# Estimates from a network trained on simulations for real and hypothetical materials (not calculations)

Calculations on Ge2Hf3PdPt2Zn [Amm2, orthorhombic] with ML-DFT (r2SCAN) yield a plasma frequency of 2.86 eV.